Machine-learning estimates, not calculations

ferroelectric orthorhombic HfO2, nearest-neighbour pair of substitutional Mg on the Hf site and one In atom in place of a host Hf atom; ML-HSE06; reaction energy gain for In_Hf(-1) + Mg_Hf(0) → In_Hf–Mg_Hf(-1): 0.6 eV